Machine-learning estimates, not calculations

Pnma TiSi(001) on I4/mmm Ba2ZrO4(110) / estimated r2SCAN+rVV10 (remark: this method failed a lab check: work of separation) / work of separation: 1.5 J/m²
C15 HfMo₂(100)/cubic HoTl(100) junction / estimated r2SCAN+rVV10 / work of separation: 4 J/m²
orthorhombic TiSi(210)/δ-NbN(100) junction / estimated r2SCAN+rVV10 / work of separation: 1.9 J/m²
orthorhombic ZrTe₅(010)/hexagonal Zn(10-10) junction / estimated r2SCAN+rVV10 / work of separation: 0.3 J/m²
hexagonal FeSn(10-10)/cubic BP(110) junction / estimated r2SCAN+rVV10 (remark: this method failed a lab check: work of separation) / work of separation: 2 J/m²
cubic Na₂Se(111)/orthorhombic Li₂PdO₂(001) junction / estimated r2SCAN+rVV10 / work of separation: 0.4 J/m²
Ba(110)/Ta-terminated tungsten carbide-structured TaN(10−12) / estimated r2SCAN+rVV10 (remark: this method has passed no lab check, and failed one on pairs that react) / work of separation: 1.9 J/m²
I4/mmm HfH2(112) on P42/mnm IrO2(110) / estimated r2SCAN+rVV10 / work of separation: 4.1 J/m²
monoclinic CoGe(001)/tetragonal Y₂BiO₂(001) junction / estimated r2SCAN+rVV10 / work of separation: 2.6 J/m²
cubic YMg(110)/fcc Cu(111) junction / estimated r2SCAN+rVV10 / work of separation: 2.8 J/m²
Pnnm NiSb2(110) on I4/mcm Hf2Ge(211) / estimated r2SCAN+rVV10 / work of separation: 2.7 J/m²
P21212 As2SO6(001) on P63/mmc BaAgP(10-12) / estimated r2SCAN+rVV10 / work of separation: 0.8 J/m²
Chevrel-phase Mo₃Te₄(10-11)/orthorhombic HfSi(210) junction / estimated r2SCAN+rVV10 / work of separation: 1.4 J/m²
orthorhombic AuSn₄(010)/tetragonal TiAl(110) junction / estimated r2SCAN+rVV10 / work of separation: 2.4 J/m²
hexagonal Tb(0001)/trigonal PtSe₂(0001) junction / estimated r2SCAN+rVV10 / work of separation: 2.4 J/m²
Ir(111)/SrSnO₃(001) / estimated r2SCAN+rVV10 (remark: this method failed a lab check: a work of adhesion's change between two substrates) / work of separation: 1.9 J/m²